Learned estimates of DFT results (not simulated directly)

formula & space group & theory & result \\
\hline
Eu2Co2O2SeS & P3m1 & ML-r²SCAN & E$_{form}$ -1.84 eV/atom \\
Co(0001) contact to monolayer ZrNCl & - & ML-r2SCAN+rVV10 & rigid work of separation 0.34 J/m2 \\